Estimates, from a fitted model

For each compound: ML-estimated thermal conductivity [W m⁻¹ K⁻¹]; ML-estimated bulk modulus [GPa]; ML-estimated Debye temperature [K]; ML-estimated melting temperature [K]; ML-estimated linear thermal expansion coefficient [10⁻⁶ K⁻¹]
RbHfAgTe2.92S0.08 is 0.472, 27.2, 140, 1210, 21
RhN4 is 38.9, 118, 490, 837, 10
Dy2TeO6 is 3.40, 153, 410, 2247, 6.9
BaZn(TiO3)2 is 1.87, 123, 440, 1657, 9
EuNiSb3 is 9.5, 61, 210, 1191, 15
Te0.87Se0.13 is 1.34, 19.8, 150, 677, 26
Sn2TaSb is 12.9, 88, 220, 1228, 11
AgSe is 2.35, 40.8, 150, 867, 18
FeTe0.76Se0.24 is 2.78, 34.7, 190, 1210, 17
CuGa2Se3I is 1.79, 40.4, 220, 1179, 11
Mn0.3Co0.7P0.968 (No. 194) is 7.5, 173, 560, 1420, 11
B4Si3O12 is 7.9, 65, 630, 1043, 13
Sr3InAl3P6 is 2.43, 60, 340, 1635, 10
SrH4SO6 is 1.04, 40.8, 340, 735, 23
GdNiGa is 11.2, 87, 250, 1361, 14
Y2CoS4 (No. 62) is 2.02, 74, 320, 1681, 11
CsSbBr4 is 0.312, 10.9, 120, 716, 37
SrYb2S4 is 1.81, 69, 270, 1907, 12
BiCl0.97Br0.03S is 0.88, 30.4, 160, 807, 21
CuSb3 is 3.56, 54, 220, 688, 9
Nd3Al5Sb2O17 is 2.54, 172, 550, 1950, 7.3
Li2.2As0.5Se0.5 is 2.67, 33.3, 410, 1385, 25
FeLaS3 is 1.58, 75, 290, 1517, 14
V4SiSe4 is 1.80, 77, 320, 1601, 14